Output of a DFT surrogate for possibly hypothetical materials (not calculations).

Q: What does ML-HSE06 with spin–orbit coupling give for Si0.21875Ge0.78125/Si0.65625Ge0.34375 on Si(001) (remark: this method failed a lab check)?
A: The CBO (Si0.65625Ge0.34375 − Si0.21875Ge0.78125) is -0.17 eV.

Q: What does ML-HSE06 with spin–orbit coupling give for the CdTe–Hg0.3125Cd0.625Mg0.0625Se0.0625Te0.9375 heterointerface, strained to CdTe (001) (remark: this method failed a lab check)?
A: The CBO (Hg0.3125Cd0.625Mg0.0625Se0.0625Te0.9375 − CdTe) is -0.42 eV.

Task: estimate the ML-HSE06 with spin–orbit coupling result for the GaSb–Hg0.125Zn0.375Mg0.5S0.125Te0.875 heterointerface, strained to CdS0.5Te0.5 (001) (remark: this method failed a lab check).
Answer: CBO (Hg0.125Zn0.375Mg0.5S0.125Te0.875 − GaSb) 0.34 eV

Task: estimate the ML-HSE06 with spin–orbit coupling result for In0.0625Al0.5625Ga0.375N/Al0.4375Ga0.5625N on AlN(10−10) (remark: this method failed a lab check).
Answer: CBO (Al0.4375Ga0.5625N − In0.0625Al0.5625Ga0.375N) 0.10 eV

Q: What does ML-HSE06 with spin–orbit coupling give for ZnTe/Al0.4375Ga0.5625As on InP(110) (remark: this method failed a lab check)?
A: The CBO (Al0.4375Ga0.5625As − ZnTe) is -0.85 eV.

Q: What does ML-HSE06 with spin–orbit coupling give for Zn0.5625Mg0.4375Se0.0625Te0.9375/Zn0.8125Cd0.1875Te on Zn0.3125Mg0.6875Te(001) (remark: this method failed a lab check)?
A: The CBO (Zn0.8125Cd0.1875Te − Zn0.5625Mg0.4375Se0.0625Te0.9375) is -0.21 eV.

Task: estimate the ML-HSE06 with spin–orbit coupling result for the In0.1875Ga0.8125As0.75Sb0.25–In0.0625Al0.3125Ga0.625As heterointerface, strained to GaP (001) (remark: this method failed a lab check).
Answer: CBO (In0.0625Al0.3125Ga0.625As − In0.1875Ga0.8125As0.75Sb0.25) 0.25 eV

Task: estimate the ML-HSE06 with spin–orbit coupling result for the In0.5625Al0.125Ga0.3125As–CdMgS (68.75% Cd) heterointerface, strained to InP (001) (remark: this method failed a lab check).
Answer: CBO (Cd0.6875Mg0.3125S − In0.5625Al0.125Ga0.3125As) 0.27 eV

Task: estimate the ML-HSE06 with spin–orbit coupling result for the AlAsSb (68.75% Sb)–Hg0.3125Mg0.6875S0.875Te0.125 heterointerface, strained to InP (110) (remark: this method failed a lab check).
Answer: CBO (Hg0.3125Mg0.6875S0.875Te0.125 − AlAs0.3125Sb0.6875) -0.66 eV

Task: estimate the ML-HSE06 with spin–orbit coupling result for the In0.1875Ga0.8125P0.8125Sb0.1875–Si heterointerface, strained to Ge (001) (remark: this method failed a lab check).
Answer: CBO (Si − In0.1875Ga0.8125P0.8125Sb0.1875) -0.90 eV

Task: estimate the ML-HSE06 with spin–orbit coupling result for the Hg0.375Mg0.625S0.8125Se0.1875–InGaP (37.5% In) heterointerface, strained to GaAs (001) (remark: this method failed a lab check).
Answer: CBO (In0.375Ga0.625P − Hg0.375Mg0.625S0.8125Se0.1875) 0.66 eV

Q: What does ML-HSE06 with spin–orbit coupling give for the In0.375Al0.5625Ga0.0625N–GaN heterointerface, strained to AlN (0001) (remark: this method failed a lab check)?
A: The CBO (GaN − In0.375Al0.5625Ga0.0625N) is 0.57 eV.

Task: estimate the ML-HSE06 with spin–orbit coupling result for Si0.875Ge0.125/Si0.96875Ge0.03125 on Ge(001) (remark: this method failed a lab check).
Answer: CBO (Si0.96875Ge0.03125 − Si0.875Ge0.125) -0.07 eV

Q: What does ML-HSE06 with spin–orbit coupling give for MgS0.125Se0.8125Te0.0625/In0.625Ga0.375As on InP(110) (remark: this method failed a lab check)?
A: The CBO (In0.625Ga0.375As − MgS0.125Se0.8125Te0.0625) is -1.07 eV.

Q: What does ML-HSE06 with spin–orbit coupling give for the In0.3125Ga0.6875As0.5P0.5–InP heterointerface, strained to GaAs (001) (remark: this method failed a lab check)?
A: The CBO (InP − In0.3125Ga0.6875As0.5P0.5) is -0.15 eV.

Task: estimate the ML-HSE06 with spin–orbit coupling result for the AlAsSb (37.5% Sb)–InGaAs (6.25% In) heterointerface, strained to GaAs (001) (remark: this method failed a lab check).
Answer: CBO (In0.0625Ga0.9375As − AlAs0.625Sb0.375) -0.12 eV